Ag1 As1 O3 (space group C2/m, monoclinic) was studied in ML-r²SCAN (remark: without LO-TO splitting), where its highest Γ-point phonon frequency equals 755 cm⁻¹. Within ML-r²SCAN, As1 Rh1 Y3 (space group P-4m2, tetragonal) is found to have an αV/3 at room temperature of 11.7 ppm/°C. The Vac_P defect in indium(III) phosphide (space group Imm2, orthorhombic) was studied in ML-r²SCAN with HSE06 band edges (remark: further charges may be stable), where its transition level ε(+/0) measured from the VBM equals 1.01 eV. the In0.8125Ga0.1875As0.5P0.5/InP interface (substrate: GaAs0.5Sb0.5(001)) was studied in ML-HSE06 + spin-orbit coupling (remark: this method failed a lab check), where its CBO (second layer relative to the first layer) equals 0.19 eV. 1L-PbI2 in contact with VSe2 was studied in ML-r²SCAN+rVV10, where its unrelaxed work of adhesion equals 0.20 J m-2. Pd(111) on Sb2O3(100) (valentinite structure) was studied in ML-r²SCAN+rVV10 (remark: this method failed a lab check), where its ideal work of separation (W_sep) equals 0.99 J m-2. Mg3BiAs2P (space group C2/m) was studied in ML-r²SCAN+rVV10 (remark: without LO-TO splitting), where its highest Γ-point phonon frequency equals 352 cm⁻¹. Within ML-r²SCAN+rVV10, C4H8Br2O5 (space group Pnma, orthorhombic) is found to have an estimated VBM–CBM gap of 4.20 eV. Fm-3m PtIn2(110) on a Pm-3m Na3OCl(100) substrate, lattice match 4 was studied in ML-r²SCAN+rVV10 with HSE06 band edges (remark: this method failed a lab check), where its electron Schottky barrier equals 0.89 eV. Platinum diffusing interstitially in tetragonal diplatinum silicide (path: the easiest) was studied in ML-r²SCAN on a learned potential's paths, where its diffusion barrier equals 1.04 eV. Within ML-r²SCAN, Ca6CrN5 (space group P63/mcm) is found to have a modulus of elasticity in shear of 36.4 GPa. Within ML-r²SCAN, Eu4H9Ru12Br2 (space group C2/m) is found to have an E_f of -0.32 eV atom⁻¹.